Machine-learning estimates, not calculations

Formula; Symmetry; Case; Method; Result
α-Al2O3; -; complex of Li on the Al site and Zr substituting for Al; estimated HSE06; binding energy (positive if they attract) (Fermi level at the conduction band's bottom) -0.41 eV
zinc-blende SiGe; F-43m; Sn occupying one Ge site as a nearest neighbour of N on the Ge sublattice, an ordered alloy; estimated HSE06; fixed-charge binding energy for N_Ge(-1) + Sn_Ge(0) → N_Ge–Sn_Ge(-1) 0.28 eV
cubic BN; -; Cu at a B site paired with substitutional Cu on the B sublattice; estimated HSE06; binding energy for all-neutral constituents 0.96 eV
monoclinic ZrO2; -; Si on the Zr sublattice and Ge substituting for Zr on neighbouring sites; ML-predicted HSE06; fixed-charge binding energy (q = -2) 0.57 eV
hexagonal La2O3; -; one N atom in place of a host O atom and substitutional S on the O site on neighbouring sites; ML-estimated HSE06; binding energy of the complex formed via N_O(+3) + S_O(+2) → N_O–S_O(+5) 1.26 eV
silicon; -; Cl interstitial paired with a Cr atom at an interstitial site; surrogate HSE06; binding energy (positive if they attract) (Fermi level at the valence band's top) 0.14 eV
ZrSiO4; I41/amd; nearest-neighbor pair of B on the Si site and an Al atom occupying a Zr site; ML-HSE06; binding energy when E_F lies at mid-gap -0.31 eV
orthorhombic Si2N2O; -; nearest-neighbour configuration of the Sn-on-Si substitution and a vacant O site; estimated HSE06; binding energy (positive if they attract) (Sn_Si(-2) + v_O(0) → Sn_Si–v_O(-2)) 2.18 eV
α-quartz SiO2; P3221; nearest-neighbour pair of one Cr atom in an interstitial position and the Si monovacancy; surrogate HSE06; energy gain upon v_Si(-3) + Cr_i(0) → v_Si–Cr_i(-3) 4.53 eV
wurtzite ZnO; -; complex of nickel on the zinc site and a fluorine atom at an interstitial site; ML-HSE06; charge-neutral pair binding energy 0.44 eV
bulk 2H-WSe2; -; Mg_W-Nb_W pair; estimated HSE06; binding energy when E_F lies at the conduction band's bottom -1.33 eV
zinc-blende InP; F-43m; substitutional silicon on the phosphorus sublattice next to an extra, interstitial fluorine atom; ML-HSE06; complex binding energy, Si_P(-1) + F_i(+1) → Si_P–F_i(0) 0.96 eV